A fitted model's guesses for materials that may not exist:

Within ML-r²SCAN, Sr9Mg15Ga40Ag6 (Immm) is found to have a G of 36.1 GPa. InNb3O6 (P4/mmm) was studied in ML-r²SCAN, where its G equals 51 GPa.